Al7HN7NaO (No. 12), diffusion of interstitial H, ion charge: 1, path: the easiest
functional: ML-HSE06 on a learned potential's paths
migration barrier: 0.87 eV

GaLa4NZn(112) surface (No. 129)
functional: an ML model of the study of adsorption in HSE06+D4 (starting from r2SCAN's structures)
H adsorption energy (HSE06+D4): -1.00 eV